Machine-learning estimates, not calculations

WTe2(001)/CoGe(110) stack by ML-predicted r2SCAN+rVV10 → work of separation per unit area 1.12 J m-2
Si(100)/CaZn2P2(10-11) stack by ML-predicted r2SCAN+rVV10 → work of separation per unit area 1.2 J m-2
MnPd(001)/Al(110) stack by ML-predicted r2SCAN+rVV10 → work of separation per unit area 3.56 J m-2
CuAl2(110)/NbSi2(0001) stack by ML-predicted r2SCAN+rVV10 → work of separation per unit area 3.24 J m-2
ScTaO4(110)/GaSb(110) stack by ML-predicted r2SCAN+rVV10 → work of separation per unit area 0.47 J m-2
Cs(110)/CoAl(110) stack by ML-predicted r2SCAN+rVV10 → work of separation per unit area 0.89 J m-2
Ni(001)/Si-terminated La2SiO5(010) by ML-predicted r2SCAN+rVV10 (remark: this method failed a lab check: a work of adhesion's change between two substrates) → interface separation energy 1.18 J m-2
SrTl(100)/TaC(100) stack by ML-predicted r2SCAN+rVV10 → work of separation per unit area 1.45 J m-2
LaZn(110)/B(01-12) stack by ML-predicted r2SCAN+rVV10 (remark: this method failed a lab check: work of separation) → work of separation per unit area 3.27 J m-2
LiAlSi(110)/ZnSnAs2(101) stack by ML-predicted r2SCAN+rVV10 → work of separation per unit area 1.05 J m-2
HfB2(0001)/Pt3Ge(101) stack by ML-predicted r2SCAN+rVV10 → work of separation per unit area 5.47 J m-2
P-3m1 Ta2C(10-10) on Fm-3m NaI(100) by ML-predicted r2SCAN+rVV10 (remark: this method failed a lab check: work of separation) → work of separation per unit area 0.95 J m-2
HfN(100)/LaCuO2(11-20) stack by ML-predicted r2SCAN+rVV10 (remark: this method failed a lab check: work of separation) → work of separation per unit area 1.62 J m-2
Ti3Al(20-21)/Ni(111) stack by ML-predicted r2SCAN+rVV10 → work of separation per unit area 5.03 J m-2
Fm-3m Ir(100) on P63/mcm Ti5Si3(10-10) by ML-predicted r2SCAN+rVV10 → work of separation per unit area 6.11 J m-2
Mg(0001)/W2C(111) by ML-predicted r2SCAN+rVV10 (remark: this method has passed no lab check, and failed one on pairs that react) → interface separation energy 2.48 J m-2
P63/mmc CuS(0001) on Pm-3m YPd3(111) by ML-predicted r2SCAN+rVV10 → work of separation per unit area 2.14 J m-2
TaN(10-10) (P-62m)/cubic ZrO2(110) stack by ML-predicted r2SCAN+rVV10 (remark: this method failed a lab check: work of separation) → work of separation per unit area 3.38 J m-2
Pb(100)/Pt2Ge3(100) stack by ML-predicted r2SCAN+rVV10 → work of separation per unit area 1.72 J m-2
TiAl3(101)/Mg(10-11) stack by ML-predicted r2SCAN+rVV10 → work of separation per unit area 2.12 J m-2
P-3m1 Ta2C(0001) on Fm-3m Al(111) by ML-predicted r2SCAN+rVV10 → work of separation per unit area 4.05 J m-2
Pnnm RuSb2(010) on Cmcm CaPtO3(011) by ML-predicted r2SCAN+rVV10 → work of separation per unit area 1.89 J m-2
Pa(101)/Y2C(0001) stack by ML-predicted r2SCAN+rVV10 → work of separation per unit area 2.28 J m-2
NiSi2(111)/RbDyO2(10-11) stack by ML-predicted r2SCAN+rVV10 (remark: this method failed a lab check: work of separation) → work of separation per unit area 0.58 J m-2
InGaSb2(100) [zincblende (110)]/MnO2(110) stack by ML-predicted r2SCAN+rVV10 → work of separation per unit area 1.47 J m-2
Fm-3m Au(110) on Fm-3m Na2O(111) by ML-predicted r2SCAN+rVV10 (remark: this method failed a lab check: work of separation) → work of separation per unit area 0.79 J m-2
Ag(100)/WC(11-20) stack by ML-predicted r2SCAN+rVV10 → work of separation per unit area 2.68 J m-2
I41/amd YSi2(103) on P63/mmc Ta2AlC(0001) by ML-predicted r2SCAN+rVV10 → work of separation per unit area 3.96 J m-2
Pnma ZrPtGe(101) on Fm-3m TbAs(100) by ML-predicted r2SCAN+rVV10 → work of separation per unit area 1.84 J m-2
Pd(111) on Nb2C(01−11) (anti-CdI2 structure) by ML-predicted r2SCAN+rVV10 (remark: this method has passed no lab check, and failed one on pairs that react) → interface separation energy 4.26 J m-2
Pt(111) on IrO2(100) (rutile structure) by ML-predicted r2SCAN+rVV10 (remark: this method has passed no lab check, and failed one on pairs that react) → interface separation energy 2.5 J m-2
Tc(10-10)/TiSi2(001) (Cmcm) stack by ML-predicted r2SCAN+rVV10 → work of separation per unit area 4.57 J m-2